| compound | functional | remark | ε(0) |
|---|---|---|---|
| a-ZrO2–Nb2O5 (67.5 mol% ZrO2, 32.5 mol% Nb2O5) | ML-DFT-r2SCAN | a learned potential made the glass | 23.4 |